## BeCd2Te3 (space group P42/mnm)
ML-r2SCAN+rVV10 results
bulk modulus K: 43.4 GPa